None of the values below was calculated or measured; each is a machine-learned estimate of what the named method would yield. Some random noise has been added.

Estimated incremental binding energy (separate cluster and interstitial minus the combined complex, all neutral) for the complex formed when hafnium at an interstitial site joins a cluster of three As substituted next to a vacancy in silicon (estimated HSE06): about 2.3 eV.
If you need the segregation energy per dopant atom for the Te_Si substitutional defect placed at the Dy0.9Si0.1O1.55-on-SiGe(001) interface (remark: an idealized interface; a learned potential made the glass), estimated r2SCAN gives -0.5 eV.
The complex binding energy (energy released on pairing) for neutral defects that estimated HSE06 assigns to a Sn–Sc defect pair (Sn_Zn–Sc_i) in ZnSe is 1.4 eV.
The estimated r2SCAN+rVV10 number for the relaxed interfacial work of separation of Ir(111) on GaN(10-10) with a sheet density of 3.0e14 boron atoms per cm² trapped beneath the film (remark: this method failed its lab check) is 3.0 J/m2.
Based on estimated r2SCAN, the work of separation after relaxation for the Au(111)/O-terminated PdCoO2(0001) interface after the addition of 10.4 carbon atoms per square nanometre (remark: not checked against measurements) is estimated at 0.48 J/m2.
Note on the RuAl(110)/Mo2C(111) boundary decorated with 3.4e14 atoms/cm² of carbon (remark: this method has passed no lab check, and failed one on pairs that react): relaxed work of adhesion with estimated r2SCAN+rVV10 is 3.8 J/m2.
With estimated r2SCAN+rVV10, the relaxed separation energy per unit area for the Ag(001)/CdF2(111) boundary decorated with 1 ML of silicon (remark: this method failed a lab check: a work of adhesion's change between two substrates) is about 0.6 J/m2.
In the estimated r2SCAN description of the AgZn (relaxed from COD 9008800)/Si(111) heterointerface hosting arsenic at a site normally held by Si (remark: an idealized interface), the bulk-to-interface segregation energy is about -1.01 eV.
The neutral-interstitial binding energy obtained with estimated HSE06 for an extra nitrogen atom between lattice sites attached to a dopant-vacancy complex of composition SbV in silicon-I is 3.84 eV.
The estimated r2SCAN result for the segregation energy (negative when the best interface site is more stable than a site inside the semiconductor) of an interstitial zirconium atom at the junction of ErSb and Si(110) (remark: an idealized interface) is -2.64 eV.
For reference, the estimated HSE06 binding energy (positive if they attract) (between neutral defects) for a defect pair of a substitutional germanium impurity at the titanium site and a substitutional carbon impurity at the oxygen site in rutile titanium(IV) oxide is about -0.4 eV.
Within estimated r2SCAN, the bulk-to-interface transfer energy (dopant energy at the best interface site minus that in the semiconductor) for an interface between Hf2Pd and Si(001) containing a single boron atom replacing Si (remark: an idealized interface) comes to -0.7 eV.
Note that the estimated HSE06 binding energy of the complex (neutral defects, energy cost of separating the pair) for Y on Ge's site next to interstitial Zr in diamond-cubic Ge (Fd-3m) is 1.8 eV.
At the estimated HSE06 level, the binding energy (neutral defects, positive if bound) for a F interstitial adjacent to an Y substitutional on Ge in α-quartz GeO₂ is 1.24 eV.
The predicted binding energy of the added interstitial for a single platinum interstitial attached to the dopant-decorated vacancy C3V in diamond-cubic Ge (remark: all defects neutral), using estimated HSE06, is 3.0 eV.
